Estimated by a model fitted to DFT

NbGe2(10-11) [P6_222]/MgI2(0001) [P-3m1] interface by ML-predicted r2SCAN+rVV10 (remark: this method failed a lab check: work of separation) → work of separation 0.27 J/m²
LaSn3(100) [Pm-3m]/Nb3Sn(100) [Pm-3n] interface by ML-predicted r2SCAN+rVV10 → work of separation 2.67 J/m²
PbTiO3(110) [Pm-3m]/MgAl2C2(10-11) [P-3m1] interface by ML-predicted r2SCAN+rVV10 → work of separation 1.8 J/m²
P63/mmc Os(10-11) on I4/mmm Hf3Te2(001) by ML-predicted r2SCAN+rVV10 → work of separation 1.55 J/m²
FeAs2(010) [Pnnm]/Cu2CdGeTe4(001) [I-42m] interface by ML-predicted r2SCAN+rVV10 → work of separation 0.54 J/m²
YPt3(111) [Pm-3m]/Mo2N(001) [I4_1/amd] interface by ML-predicted r2SCAN+rVV10 → work of separation 3.3 J/m²
Mo(110) [Im-3m]/KTbS2(10-14) [R-3m] interface by ML-predicted r2SCAN+rVV10 (remark: this method failed a lab check: work of separation) → work of separation 1.72 J/m²
Cmcm TaB(111) on Pm-3m RbCaF3(100) by ML-predicted r2SCAN+rVV10 (remark: this method failed a lab check: work of separation) → work of separation 1.08 J/m²
YCo5(10-10) [P6/mmm]/KF(100) [Fm-3m] interface by ML-predicted r2SCAN+rVV10 (remark: this method failed a lab check: work of separation) → work of separation 0.55 J/m²
MgS(100) [Fm-3m]/ZrO2(001) [P4_2/nmc] interface by ML-predicted r2SCAN+rVV10 → work of separation 1.64 J/m²
HgPo(100) [Fm-3m]/Ti2C(100) [Fd-3m] interface by ML-predicted r2SCAN+rVV10 → work of separation 2.09 J/m²
Fd-3m ScNi2(100) on Fm-3m BaS(100) by ML-predicted r2SCAN+rVV10 (remark: this method failed a lab check: work of separation) → work of separation 1.18 J/m²
Zr5Te6(10-10) [P-3m1]/TaSe3(10-1) [P2_1/m] interface by ML-predicted r2SCAN+rVV10 → work of separation 0.37 J/m²
Nb3Au(110) [Pm-3n]/ZrTe(10-11) [P-6m2] interface by ML-predicted r2SCAN+rVV10 → work of separation 3.13 J/m²
V3Sn(111) [Pm-3n]/PdGa(111) [P2_13] interface by ML-predicted r2SCAN+rVV10 → work of separation 4.28 J/m²
LiGa(110) [Fd-3m]/LaNi2(111) [Fd-3m] interface by ML-predicted r2SCAN+rVV10 → work of separation 1.96 J/m²
Ta(110) [Im-3m]/SrGa4(101) [I4/mmm] interface by ML-predicted r2SCAN+rVV10 → work of separation 3.21 J/m²
P21 Te2O5(100) on P63/mmc Sc2O2S(0001) by ML-predicted r2SCAN+rVV10 → work of separation 0.65 J/m²
Fm-3m LiH(100) on Fm-3m KCl(100) by ML-predicted r2SCAN+rVV10 → work of separation 0.16 J/m²
Ga(010) on NbC(001) (rock salt structure) by ML-predicted r2SCAN+rVV10 (remark: this method has passed no lab check, and failed one on pairs that react) → work of separation 1.57 J/m²
TiRu(110) [Pm-3m]/CaCl2(010) [Pnnm] interface by ML-predicted r2SCAN+rVV10 (remark: this method failed a lab check: work of separation) → work of separation 0.95 J/m²
CoSi2(110) [Fm-3m]/Rh2O3(010) [Pbcn] interface by ML-predicted r2SCAN+rVV10 (remark: this method failed a lab check: work of separation) → work of separation 3.87 J/m²
Cd(0001) [P6_3/mmc]/CrB(021) [Cmcm] interface by ML-predicted r2SCAN+rVV10 → work of separation 2.56 J/m²
I4/m Nb5Se4(110) on Pnma Sr3SiO(001) by ML-predicted r2SCAN+rVV10 (remark: this method failed a lab check: work of separation) → work of separation 1.1 J/m²
PdCu3(110) [Pm-3m]/Au(110) [Fm-3m] interface by ML-predicted r2SCAN+rVV10 → work of separation 2.91 J/m²
Ag(111) [Fm-3m]/SnO2(101) [P4_2/mnm] interface by ML-predicted r2SCAN+rVV10 (remark: this method failed a lab check: work of separation) → work of separation 1.25 J/m²
Ba2CaWO6(110) [I4/m]/PbClF(001) [P4/nmm] interface by ML-predicted r2SCAN+rVV10 → work of separation 0.68 J/m²
Nb3Au(111) [Pm-3n]/PbF2(111) [Fm-3m] interface by ML-predicted r2SCAN+rVV10 (remark: this method failed a lab check: work of separation) → work of separation 1.85 J/m²
Fm-3m TaN(100) on Fm-3m Pd(100) by ML-predicted r2SCAN+rVV10 → work of separation 3.67 J/m²
Cu3Sn(100) [Pmmn]/K3Sb(0001) [P6_3/mmc] interface by ML-predicted r2SCAN+rVV10 (remark: this method failed a lab check: work of separation) → work of separation 0.77 J/m²
ThCu2P2(10-11) [P-3m1]/As2Te3(001) [C2/m] interface by ML-predicted r2SCAN+rVV10 → work of separation 0.82 J/m²
Fd-3m Ge(100) on Pnnm In4Se3(010) by ML-predicted r2SCAN+rVV10 → work of separation 0.81 J/m²